Wherever a method is named below, the value is a machine-learned estimate of what it would give, not a calculation or measurement. Some random noise has been added.

With exchange and correlation described by ML-HSE06, the E_bind (neutral defects, positive means attraction) for interstitial B paired with O-site Se in zircon (ZrSiO4) is -0.45 eV.
With the ML-HSE06 functional, the association energy (positive if bound) for neutral pair from neutral constituents for Bi_Ge-Pd_i in Ge works out to 0.6 eV.
The entry for the aluminum (fcc)/SiGe (110) interface with the aluminum-on-Si substitution (remark: an idealized interface) records the ML-r²SCAN segregation energy (best interface site versus semiconductor bulk, negative values favour pile-up) as -0.11 eV.
With the ML-HSE06 functional, the neutral binding energy (referenced to the two isolated neutral defects, positive if pairing is favoured) for a pair of adjacent defects in 1L molybdenum disulfide comprising a single bismuth atom replacing S and one hydrogen atom in place of a host S atom works out to about 0.74 eV.
Note on the (Pd<sub>Ge</sub> + Ta<sub>i</sub>) complex in zincblende Si<sub>0.5</sub>Ge<sub>0.5</sub> (compositionally ordered alloy): binding energy (positive if they attract) (between neutral defects) with ML-HSE06 is about 2.50 eV.
Here the relaxed adhesion energy (work per area to split the interface, minimized over which surface keeps the impurity) for gold (111) deposited over fluorine at an areal density of 5.3 nm^-2 on Sr-terminated strontium hafnate (101) (remark: not checked against measurements) is given by ML-r²SCAN as about 0.78 J m-2.
The ML-r²SCAN relaxed interfacial work of separation for the chromium (110)/titanium monoboride (210) stack with chlorine impurities at 6.4e14 cm⁻² between the layers (remark: not checked against measurements) is 0.3 J m-2.
We consider nitrogen substituting for Si at the interface of YGe (CrB type) on silicon (100) (remark: an idealized interface), for which the ML-r²SCAN segregation energy (energy change on moving the dopant from inside the semiconductor to its most stable interface site) is -1.8 eV.
Based on ML-HSE06, the total neutral-cluster binding energy for a cluster of two N and one Sn substituted next to a vacancy in diamond cubic silicon is estimated at 5.6 eV.
Note that the ML-HSE06 binding energy (positive if they attract) (between neutral defects) for the Ru–C complex (Ru_i–C_Ca) in fluorite CaF2 is 5.3 eV.
ML-HSE06 binding energy (positive means attraction) for neutral defects for the vacancy–F complex (V_Sb–F_i) in GaSb-I: 2.0 eV.
As for interstitial copper at the interface of silicon (110) with an overlayer of Sr<sub>5</sub>Ge<sub>3</sub> (remark: an idealized interface), the dopant segregation energy (best interface site relative to the semiconductor interior, negative if the interface is preferred) with ML-r²SCAN comes out at -1.4 eV.
The interface segregation energy obtained with ML-r²SCAN for the vanadium interstitial sitting between the Cr<sub>3</sub>Ga film and the silicon (111) surface (remark: an idealized interface) is about -2.51 eV.
With the ML-r²SCAN functional, the segregation energy (dopant energy at the best interface site minus that inside the semiconductor) for a substitutional sulfur atom at the interface of silicon (100) with an overlayer of BaSi<sub>6</sub> (remark: an idealized interface) works out to -3.3 eV.
Within ML-HSE06, the binding energy (positive if they attract) (between neutral defects) for a vacant indium site paired with sodium replacing indium (Va_In–Na_In) in bixbyite In₂O₃ (No. 206) comes to about 0.10 eV.
In this work, the binding energy for neutral pair from neutral constituents (positive = bound) for a Bi_S-Li_Mo pair in molybdenite (MoS₂) (P6₃/mmc, hexagonal) at the ML-HSE06 level is 1.30 eV.
The ML-HSE06 data give the Eb (> 0 is attractive) for neutral defects for a F interstitial defect adjacent to a Sr atom occupying a Ge lattice site (F_i–Sr_Ge) in zincblende SiGe (chemically ordered alloy) as 1.9 eV.
Our ML-HSE06 estimate of the binding energy (positive if they attract) (between neutral defects) for a pair made of a substitutional magnesium atom and a substitutional vanadium atom in diamond cubic silicon (Fd-3m, no. 227) is 2.21 eV.
